Rough figures, taken from calculations and perturbed at random.

In this work, the free energy of grain boundary segregation for a solid solution of magnesium in ruthenium at a temperature of 550 K at the approximate r2SCAN level is about -0.73 eV.
At the approximate r2SCAN level, the free energy of grain boundary segregation for a solid solution of titanium in molybdenum at a temperature of 550 K is 0.17 eV.
Evaluating the free energy of grain boundary segregation for a solid solution of arsenic in gold at a temperature of 500 K with approximate r2SCAN gives -0.4 eV.
For a solid solution of tin in ruthenium at a temperature of 450 K, the approximate r2SCAN free energy of grain boundary segregation is -0.89 eV.
Evaluating the free energy of grain boundary segregation for a solid solution of tungsten in copper at a temperature of 400 K with approximate r2SCAN gives about -0.39 eV.
If approximate r2SCAN is used for a solid solution of thallium in tungsten at a temperature of 900 K, the resulting free energy of grain boundary segregation is about -1.69 eV.
Next is a solid solution of cadmium in tantalum at a temperature of 550 K, where approximate r2SCAN puts the free energy of grain boundary segregation at -0.5 eV.
Modelling a solid solution of gold in platinum at a temperature of 500 K with approximate r2SCAN, one finds that the free energy of grain boundary segregation is about -0.26 eV.
Approximate r2SCAN | a solid solution of yttrium in molybdenum at a temperature of 550 K | free energy of grain boundary segregation | -1.58 eV
For a solid solution of gold in tungsten at a temperature of 450 K, approximate r2SCAN gives the free energy of grain boundary segregation as about -1.82 eV.
